Estimates, from a fitted model

Figure 3. Structure of Ir$_{0.04}$Pt$_{0.96}$Sb$_{2}$, whose ML-estimated lattice component of the thermal conductivity is 8.0 W/(m K).

Figure 3. Structure of CoCuS$_{2}$, whose ML-estimated lattice component of the thermal conductivity is 10.2 W/(m K).

Figure 3. Structure of Pd$_{6}$BiSb, whose ML-estimated lattice component of the thermal conductivity is 1.41 W/(m K).

Figure 3. Structure of HoNi0.46Rh0.46Sb, whose ML-estimated lattice component of the thermal conductivity is 2.23 W/(m K).

Figure 3. Structure of Tm$_{0.81}$Ni$_{0.05}$Co$_{0.95}$P, whose ML-estimated lattice component of the thermal conductivity is 4.22 W/(m K).